Machine-learning estimates for materials that may not exist:

Mn3N [I4_1/amd] was studied in ML-r2SCAN meta-GGA, where its shear modulus μ equals 83 GPa. Nd2Ir3Ge5 [Ibam] was studied in ML-r2SCAN meta-GGA, where its shear modulus μ equals 61 GPa. Within ML-r2SCAN meta-GGA, Mg3Al2Ge2 [P-6m2] is found to have a shear modulus μ of 25.4 GPa. Within ML-r2SCAN meta-GGA, CoZr2Zn6 [Pm-3m] is found to have a shear modulus μ of 51 GPa. Within ML-r2SCAN meta-GGA, Ba3CaGe2O6 [P-3m1] is found to have a shear modulus μ of 42.7 GPa. Zn9In8Si16Ag4Au3 [P-4m2] was studied in ML-r2SCAN meta-GGA, where its shear modulus μ equals 33.7 GPa. Within ML-r2SCAN meta-GGA, Ca2CuAuN [P4/mmm] is found to have a shear modulus μ of 40.6 GPa. Within ML-r2SCAN meta-GGA, NbNi2Ga4 [I4/mmm] is found to have a shear modulus μ of 75 GPa. Within ML-r2SCAN meta-GGA, Pr2MoN4 [Fddd] is found to have a shear modulus μ of 43.9 GPa. Within ML-r2SCAN meta-GGA, La2Pd2Au [P4/mbm] is found to have a shear modulus μ of 21.5 GPa. Within ML-r2SCAN meta-GGA, Se2SnSb [R-3m] is found to have a shear modulus μ of 19.0 GPa. LaYRh4Ge4 [P4/mmm] was studied in ML-DFT-LDA, where its shear modulus μ equals 78 GPa. glaserite-type K3ScV2O8 was studied in ML-r2SCAN+rVV10, where its shear modulus μ equals 34.4 GPa. Within ML-r2SCAN meta-GGA, Co3RhPt4 [Pmma] is found to have a shear modulus μ of 96 GPa. Within ML-r2SCAN meta-GGA, TbSb (terbium antimonide) [Pnma] is found to have a shear modulus μ of 39.0 GPa. CaZnTi2N4 [I-4] was studied in ML-r2SCAN meta-GGA, where its shear modulus μ equals 45.2 GPa.